| crystal | method | remark | estimated electronic band gap taking tail states into account [eV] |
|---|---|---|---|
| amorphous SiAlTaOx (Si:Al:Ta = 82:15:3) | ML-hybrid DFT (HSE06) | a learned potential made the glass | 5.82 |